Surrogate-model predictions

zinc-blende boron nitride in F-43m, diffusion of interstitial Ge, doubly positive
functional: ML-r²SCAN
migration barrier: 2.34 eV

alpha-calcium difluoride, vacancy–Y complex (V(Ca)–Y(Ca))
functional: ML-estimated HSE
binding energy (positive if they attract) (between neutral defects): 7.83 eV